Approximate values: calculated results with some random noise added.

Within the approximate DFT (r2SCAN) approximation, the highest solute-jump saddle-point energy E_sp for migration of the Zr_Y–v_Y pair in rhombohedral FOY (2- charge state) (remark: In r2SCAN the search met a form with two or more host atoms on other elements' sites, 3.0 eV under the path's top) takes the value about 3.66 eV.
The short answer is that the approximate hybrid DFT (HSE06) highest solute-jump saddle-point energy E_sp for migration of the Sc_Zn–v_Zn pair in zinc-blende SZn (1- charge state) is about 0.9 eV.
Turning to Si migration by the vacancy mechanism in CdTe (F-43m, zinc-blende, on Cd's site, paired with a vacancy of Cd, charge 0), the approximate DFT (r2SCAN) highest solute-jump saddle-point energy E_sp amounts to 2.04 eV.
The predicted highest solute-jump saddle-point energy E_sp for migration of the Sn_Rh–v_Rh pair in Rh, using approximate DFT (r2SCAN), is about 0.87 eV.
Note that the approximate DFT (r2SCAN) highest solute-jump saddle-point energy E_sp for migration of the Ag_Ti–v_Ti pair in NTi is 0.5 eV.
Question: For migration of the Ge_Ti–v_Ti pair in rutile O2Ti (4- charge state), what is the highest solute-jump saddle-point energy E_sp in approximate DFT (r2SCAN)? Answer: about 1.28 eV.
If you need the highest solute-jump saddle-point energy E_sp for migration of the Se_As–v_As pair in AlAs (2+ charge state) (remark: The guest and the vacancy have formal charges of one sign, so they may repel, and be kept together only by the definition), approximate hybrid DFT (HSE06) gives about 1.65 eV.
Note on migration of the Cl_O–v_O pair in garnet Al5O12Y3 (1+ charge state) (remark: At the highest saddle the closed shell isn't the lowest electronic state): highest solute-jump saddle-point energy E_sp with approximate DFT (r2SCAN) is about 3.4 eV.
For a system consisting of migration of the S_Se–v_Se pair in bulk 2H-Se2W (neutral charge state), the approximate DFT (r2SCAN) highest solute-jump saddle-point energy E_sp is about 3.3 eV.
Note that the approximate DFT (r2SCAN) highest solute-jump saddle-point energy E_sp for Sn migration by the vacancy mechanism in Pt (Fm-3m, fcc, on Pt's site, paired with a vacancy of Pt) is 0.46 eV.
